Ac1 Sc1 Te3 (R3m), temperature: 300
functional: ML-r2SCAN+rVV10
r2SCAN-BTE orientationally averaged lattice thermal conductivity at 300 K in the isotopically pure limit: 1.9 W/m·K

Ba0.5Sr0.5Hf0.5Sn0.5O3/Ba0.5Sr0.5Hf0.75Ti0.25O3 grown on LaScO3(001)
functional: an ML model of a dielectric-dependent hybrid + SOC
remark: this method failed a lab check
valence band offset Ev(Ba0.5Sr0.5Hf0.5Sn0.5O3) − Ev(Ba0.5Sr0.5Hf0.75Ti0.25O3): -0.3 eV

AlSn11Ge4O31Cl (Fmm2)
functional: ML-DFT-r2SCAN
B0: 191 GPa

Bi2 La5 Pb2 (R-3)
functional: ML-DFT-r2SCAN
predicted energy gap: 0.0 eV

bilayer BiCuP2Se6
functional: ML-r2SCAN+rVV10
remark: this method failed a lab check
reversible work of separation per unit interface area: 0.27 J/m²

Bi2 O6 Zn1 Zr1 (P-3m1)
functional: ML-r2SCAN+rVV10
E_form: -2.0 eV atom⁻¹

Ba2 Cu3 S6 V1 (C2/c), Se_S, in the growth that favours it most
functional: ML-r2SCAN with HSE06 band edges
remark: further charges may be stable
E_form (EF at midgap): 0.2 eV

In1 Mg2 Pt3 (Cmmm)
functional: ML-r2SCAN+rVV10
shear modulus: 67 GPa

amorphous Si69Mg17B7Nb7 oxynitride with 38% N
functional: ML-r2SCAN with HSE06's shift
remark: a learned potential made the glass; this method failed a lab check
predicted Tauc optical gap: 3.9 eV

P2 Pd6 Si1 (P4/nmm)
functional: ML-DFT-r2SCAN
room-temperature resistivity: 34 micro-ohm cm

Ti2SnS4 (C2/m)
functional: ML-DFT-r2SCAN
intraband plasma frequency: 2.8 eV

Al4 Ca1 Se7 (C2)
functional: ML-DFT-r2SCAN
E_form: -1.2 eV atom⁻¹

elemental tin (Sn) (Fm-3m), dilute As impurity
functional: ML-DFT-r2SCAN
solution energy E_sol (elemental solute reference): 0.3 eV

Ag4SiS4 (C2), N on S's site
functional: an ML model of the study of a defect (r2SCAN+rVV10, against HSE06's band edges)
remark: further charges may be stable
defect formation enthalpy at mid-gap EF under the growth conditions most favourable to the defect: 2.6 eV

amorphous As54Sb27Te16Se3
functional: ML-r2SCAN with HSE06's shift
remark: a learned potential made the glass; this method failed a lab check
predicted Tauc optical gap: 0.5 eV

AlAg8B4Sb3S16 (P-1)
functional: ML-vdW-DF-cx
predicted energy gap: 1.4 eV